BaCa2V2O8 (space group R-3) | ML-r2SCAN meta-GGA | static dielectric constant 14.3
glassy arsenic-antimony-sulfur (31 at.% As, 7 at.% Sb and 62 at.% S) | ML-r²SCAN+D3 (remark: a learned potential made the glass) | formation energy -0.07 eV/atom
junction between β-Al0.5In0.25Ga1.25O3 and β-AlGaO3, coherently strained to (−201)-oriented β-In0.25Ga1.75O3 | an ML model of a dielectric-dependent hybrid with spin–orbit coupling (remark: this method failed a lab check) | electron barrier from the first layer into the second 0.48 eV
Sc2Si2Sn2PN (space group C2/m) | ML-r2SCAN meta-GGA | bulk modulus 71 GPa